A fitted model's guesses for materials that may not exist.

With ML-r2SCAN+rVV10 with HSE06 band edges, we obtain for C2/m CuAl(10-1) on P-6m2 InSe(0001) (remark: this method failed a lab check) a p-SBH of 1.3 eV.
Calculations on manganese tin fluoride (MnSnF6) [Cmme, orthorhombic] with ML-r2SCAN shifted to the HSE06 gap yield a refractive index n in the crystallographic c direction at λ = 589 nm of 1.5.